Properties predicted by machine learning:

ML-r2SCAN+rVV10 with HSE06 band edges predicts that R-3m CuInO2(01-12) on R-3m GaGeTe(0001) has an E<sub>v</sub>(film) - E<sub>v</sub>(substrate) of -0.62 eV.

an ML model of a dielectric-dependent hybrid + spin-orbit coupling predicts that the KNbO<sub>3</sub>/SrZrO<sub>3</sub> heterojunction, coherently strained to (001)-oriented GdScO<sub>3</sub> (remark: this method failed a lab check) has an E<sub>c</sub>(second layer) - E<sub>c</sub>(first layer) of 2.54 eV.

an ML model of a dielectric-dependent hybrid + spin-orbit coupling gives SrZr0.25Hf0.75O3/LaScO3 on LaScO3(001) (remark: this method failed a lab check) an E<sub>c</sub>(second layer) - E<sub>c</sub>(first layer) of 0.44 eV.

ML-HSE06 gives LaSc7Ta8O32 (C2) an estimated band gap of 5.63 eV.

ML-HSE06 gives the (0 1 0) surface plane of orthorhombic PbKIF<sub>2</sub> (Cmcm, no. 63) (from the bulk band edges) an ionization energy of 6.70 eV.

ML-HSE06 + spin-orbit coupling predicts that the In<sub>0.0625</sub>Al<sub>0.625</sub>Ga<sub>0.3125</sub>As<sub>0.8125</sub>P<sub>0.1875</sub>/In<sub>0.4375</sub>Al<sub>0.5625</sub>As heterojunction, coherently strained to (001)-oriented GaAs (remark: this method failed a lab check) has an E<sub>c</sub>(second layer) - E<sub>c</sub>(first layer) of -0.06 eV.

ML-r2SCAN with HSE06 band edges predicts that ErPt2 on Si(110) (remark: this method failed a lab check; 4f levels left out) has a Schottky barrier height for electrons of 0.60 eV.

ML-r2SCAN gives trigonal Ti<sub>6</sub>Ge<sub>10</sub>Ir<sub>3</sub>Rh<sub>3</sub> (P-3m1, no. 164) a modulus of elasticity in shear of 59 GPa.